Approximate values: calculated results with some random noise added.

If you need the substitutional impurity energy in the first atomic plane of silicon, referenced to the principal interfacial site for the Ge/Si(111) heterostructure with an interfacial Ge or Si atom replaced by Pb (1.95·10¹⁴ at./cm²), approximate r²SCAN gives 0.0 eV.
Applied to Bi substituting for Ge or Si at the Si/Si0.75Ge0.25(001) interface (1.66·10¹⁴ at./cm²) (remark: the alloy is an ordered stand-in), approximate HSE06 gives the ΔE (substituting for Ge in Si0.75Ge0.25 atomic layer 2, relative to the main interface site) as -0.03 eV.
[approximate r²SCAN] The energy on the Si site in the first atomic layer of Si0.75Ge0.25 relative to the main interface site for Mg substituting for Ge or Si at the Si/Si0.75Ge0.25(001) interface (1.66·10¹⁴ at./cm²) (remark: the alloy is an ordered stand-in) is about 0.1 eV.
For the dopant energy on the In sublattice deep inside InP, relative to the primary interface site for the Be-for-Ga or Be-for-In substitution at the heterointerface of In0.5Ga0.5As on (001)-oriented InP (1.43·10¹⁴ at./cm²), the approximate HSE06 value is about 0.3 eV.
In the case of Sn in place of Ge or Si at the interface of Si0.75Ge0.25 on Si(110) (1.19×10¹⁴ per cm²) (remark: the alloy is an ordered stand-in), the energy on the substitutional site in the fifth atomic layer of Si relative to the main interface site from approximate r²SCAN is about 0.05 eV.
Evaluating the relative energy E_rel on an interior Ge lattice site (main interface site taken as zero) for S in place of Ge or Si at the interface of Si0.5Ge0.5 on Ge(001) (1.55×10¹⁴ per cm²) (remark: the alloy is an ordered stand-in) with approximate r²SCAN gives 0.27 eV.
The approximate HSE06 data give the energy on the Al site in the first atomic layer of AlAs relative to the main interface site for In in place of Al or Ga at the interface of AlAs on GaAs(001) (1.56×10¹⁴ per cm²) as about 0.0 eV.
Within approximate HSE06, the dopant energy on the N sublattice deep inside GaN, relative to the primary interface site for C in place of N at the interface of Al0.25Ga0.75N on GaN(0001) (2.85×10¹⁴ per cm²) comes to about 0.0 eV.
Applied to Zn in place of Ge or Si at the interface of Si0.5Ge0.5 on Si(001) (1.69×10¹⁴ per cm²) (remark: the alloy is an ordered stand-in), approximate HSE06 gives the relative energy E_rel on an interior Si lattice site (main interface site taken as zero) as about 0.52 eV.
Using approximate r²SCAN, we find that the energy on the Ga site in the fourth atomic layer of GaSb relative to the main interface site for the InAs/GaSb(001) heterojunction with an interfacial Ge_Ga defect (1.33·10¹⁴ at./cm²) is 0.06 eV.
When the Sc-for-Ga or Sc-for-In substitution at the heterointerface of In0.25Ga0.75As on (001)-oriented GaAs (1.56·10¹⁴ at./cm²) is treated with approximate r²SCAN, the energy on the Ga site in the first atomic layer of GaAs relative to the main interface site is 0.17 eV.
Note on In in place of Ge or Si at the interface of Ge on Si(110) (1.59×10¹⁴ per cm²): relative energy E_rel on an interior Si lattice site (main interface site taken as zero) with approximate HSE06 is 0.46 eV.
For reference, the approximate HSE06 energy on the Ga site in the fourth atomic layer of In0.5Ga0.5As relative to the main interface site for zinc incorporated on aluminum, gallium or indium sites at the interface between In0.5Al0.5As and the In0.5Ga0.5As(001) substrate (1.44·10¹⁴ at./cm²) is 0.0 eV.
The approximate r²SCAN value of the dopant energy on the In sublattice deep inside In0.5Al0.5As, relative to the primary interface site for Si in place of Al or In at the interface of In0.5Al0.5As on InP(001) (1.43×10¹⁴ per cm²) is about 0.3 eV.
According to approximate r²SCAN, the ΔE (substituting for As in AlAs atomic layer 2, relative to the main interface site) for the AlAs/GaAs(001) heterojunction with an interfacial Te_As defect (1.56·10¹⁴ at./cm²) equals about 0.06 eV.
